ML-r2SCAN+rVV10 gives Ge20Si39Te13Se28 glass (at.%) (remark: a learned potential made the glass) a formation energy of -0.05 eV/atom. ML-r2SCAN meta-GGA predicts that a neutral O vacancy in trigonal MgNiO2 in P3m1 (in the oxygen-rich limit) has a formation energy of 5.11 eV. ML-r2SCAN+rVV10 gives a stack of two Zn3In2Te6 monolayers (remark: this method failed a lab check) a work of separation of 0.298 J/m². ML-r2SCAN+rVV10 gives Ba3InO in Pm-3m a shear modulus of 18.3 GPa. ML-r2SCAN+rVV10 with HSE06 band edges gives K on Ba's site in Ba3Ga3As5 in R-3c (remark: further charges may be stable) a transition level above valence band (0/-1) of 0.04 eV. ML-HSE06 hybrid DFT predicts that rhombohedral thallium niobate in R-3 has an electronic permittivity of 4.56. ML-r2SCAN meta-GGA gives a neutral Sr vacancy in tetragonal Sr2Ti2Ta2OF2 in I4/mmm (in the strontium-rich limit) a formation energy of 2.96 eV. ML-r2SCAN meta-GGA predicts that a (1 0 -1) slab of monoclinic Mg2Zr3O8 in C2/m has a surface energy of 0.94 J/m². ML-r2SCAN+rVV10 predicts that tetragonal La4SbTe2 in I-42d has a formation energy of -1.49 eV per atom. ML-r2SCAN+rVV10 gives a (0001) slab of hexagonal Zr5Sn3 in P6_3/mcm a work function of 3.40 eV. ML-r2SCAN meta-GGA gives a single Be ↔ Mg site swap in monoclinic MgBe8P6 in P2_1/m (charge: 0) an energy to exchange two nearby atoms of 1.41 eV. an ML model of a dielectric-dependent hybrid+SOC gives the interface of β-Al1.5In0.25Ga0.25O3 with β-Al0.25In0.25Ga1.5O3, coherently strained to (010)-oriented β-Al1.5In0.5O3 (remark: this method failed a lab check) an electron barrier from the first layer into the second of -0.98 eV.